Machine-learning estimates, not calculations

## 3C-SiC, +2 state of substitutional Ta on the Si sublattice diffusing with a Si vacancy
ML-HSE06 results
migration enthalpy: 6.18 eV